Machine-learning estimates, not calculations

Q: What does ML-predicted r2SCAN+rVV10 give for orthorhombic FeAl3Si2(001)/face-centered cubic Au(100)?
A: The work of interfacial separation is 3.6 J/m².

Task: estimate the ML-predicted r2SCAN+rVV10 result for I4/mcm Co2B(101) on P-3m1 ZrS2(0001) (remark: this method failed a lab check: work of separation).
Answer: work of interfacial separation 1.3 J/m²

Task: estimate the ML-predicted r2SCAN+rVV10 result for body-centered cubic Li(110)/cubic V3Sn(110).
Answer: work of interfacial separation 2.1 J/m²

Task: estimate the ML-predicted r2SCAN+rVV10 result for tetragonal VNi3(101)/hexagonal ZnO(10-10) (remark: this method failed a lab check: work of separation).
Answer: work of interfacial separation 3.1 J/m²

Task: estimate the ML-predicted r2SCAN+rVV10 result for Immm V3B4(110) on P6/mmm YSi2(11-20).
Answer: work of interfacial separation 2.5 J/m²

Task: estimate the ML-predicted r2SCAN+rVV10 result for ζ-Fe2N-type V2C(110)/polar orthorhombic ZrO2(110) (remark: this method failed a lab check: work of separation).
Answer: work of interfacial separation 3.5 J/m²

Task: estimate the ML-predicted r2SCAN+rVV10 result for a film of CuZn(110) on fluorite-type PbF2(111) (remark: this method failed a lab check: a work of adhesion's change between two substrates).
Answer: work of separation (WoS) 0.6 J/m²